Task: estimate the ML-r2SCAN+rVV10 result for triclinic K₃Rb₂RuBr₄F₅ [P1̄].
Answer: electron band mass 26 m_0

Q: What does ML-r2SCAN+rVV10 give for triclinic barium strontium tin phosphide (BaSr₃SnP₄) [P1̄]?
A: The electron band mass is 0.6 m_0.

Task: estimate the ML-r2SCAN+rVV10 result for orthorhombic BaSrCdAsP [Cmc2₁].
Answer: electron band mass 0.23 m_0

Q: What does ML-r2SCAN+rVV10 give for triclinic MnSe₂S₈ [P1̄]?
A: The electron band mass is 1.6 m_0.

Q: What does ML-r2SCAN give for Na3Ir3SiS8 [C2]?
A: The electron band mass is 1.0 m_0.

Task: estimate the ML-r2SCAN result for monoclinic rubidium actinium palladium oxide (RbAcPdO₃) [C2/m].
Answer: electron band mass 0.5 m_0

Task: estimate the ML-r2SCAN result for monoclinic lithium niobium oxide (Li₅NbO₅) [C2/c].
Answer: electron band mass 1.3 m_0

Q: What does ML-r2SCAN+rVV10 give for triclinic C₁₁H₁₈N₂O₂ [P1̄]?
A: The electron band mass is 6 m_0.

Q: What does ML-r2SCAN+U give for monoclinic CaMnP₂O₇ [P2₁/c]?
A: The electron band mass is 0.5 m_0.

Q: What does ML-r2SCAN+rVV10 give for orthorhombic Cs₇Th₃Sn₂Sb₃Te₉ [Pnma]?
A: The electron band mass is 0.8 m_0.

Task: estimate the ML-r2SCAN+rVV10 result for monoclinic gallium hafnium fluoride (Ga₂HfF₆) [C2/m].
Answer: electron band mass 0.7 m_0

Q: What does ML-r2SCAN+U give for monoclinic cadmium zinc manganese fluoride (CdZnMnF₇) [Pm]?
A: The electron band mass is 5 m_0.